Output of a DFT surrogate for known or invented materials (not first-principles results):

Task: estimate the ML-r2SCAN meta-GGA result for the (100) surface of CuP3O9 (space group C2).
Answer: surface energy σ 0.81 J m⁻²

Q: What does ML-DFT (PBEsol) give for a (213) slab of barium osmium copper silicide Ba2Os2Cu4Si5 (space group I4/mmm, tetragonal)?
A: The surface energy σ is 1.17 J m⁻².

Q: What does ML-r2SCAN meta-GGA give for the (101) surface of AlSiSe (space group Pnma)?
A: The surface energy σ is 0.55 J m⁻².

Task: estimate the ML-r2SCAN meta-GGA result for the (231) surface of Ag3Te22 (space group I4/m).
Answer: surface energy σ 0.19 J m⁻²

Task: estimate the ML-r2SCAN meta-GGA result for the (01-15) surface of Sc3TaC2 (space group R-3m).
Answer: surface energy σ 1.68 J m⁻²

Q: What does ML-r2SCAN meta-GGA give for a (20-21) slab of cadmium tin oxide Cd9Sn3O2 (space group P-3m1, trigonal)?
A: The surface energy σ is 0.42 J m⁻².

Q: What does ML-r2SCAN meta-GGA give for a (510) slab of SiOS (space group C2, monoclinic)?
A: The surface energy σ is 0.81 J m⁻².

Q: What does ML-r2SCAN meta-GGA give for a (201) slab of Na2Ga5Ag3Mg2Hg2S14 (space group C222, orthorhombic)?
A: The surface energy σ is 0.48 J m⁻².

Task: estimate the ML-r²SCAN+rVV10 result for a (110) slab of strontium scandium sulfide SrSc3S6 (space group C2/m, monoclinic).
Answer: surface energy σ 0.59 J m⁻²

Q: What does ML-r²SCAN+rVV10 give for a (01-15) slab of francium potassium copper arsenide FrK2Cu3As2 (space group R-3m, rhombohedral)?
A: The surface energy σ is 0.52 J m⁻².

Q: What does ML-DFT-LDA give for a (11-20) slab of intermetallic YPd4NiIn (space group P-62c, hexagonal)?
A: The surface energy σ is 1.68 J m⁻².

Task: estimate the ML-r2SCAN meta-GGA result for a (201) slab of bismuth titanium oxide Bi2Ti3O9 (space group Cm, monoclinic).
Answer: surface energy σ 0.86 J m⁻²

Task: estimate the ML-r2SCAN meta-GGA result for a (001) slab of Rb3Sr2Tl5Cd2Cl18 (space group Cm, monoclinic).
Answer: surface energy σ 0.12 J m⁻²

Task: estimate the ML-r2SCAN meta-GGA result for a (10-12) slab of Ba2Si2Pd2RhSe5 (space group P-6m2, hexagonal).
Answer: surface energy σ 0.49 J m⁻²

Task: estimate the ML-DFT (PBEsol) result for a (12-31) slab of vanadium telluride V3Te4 (space group P6_3/m, hexagonal).
Answer: surface energy σ 0.55 J m⁻²

Task: estimate the ML-r2SCAN meta-GGA result for a (310) slab of copper aluminum oxide CuAl2O4 (space group Fd-3m, cubic).
Answer: surface energy σ 1.63 J m⁻²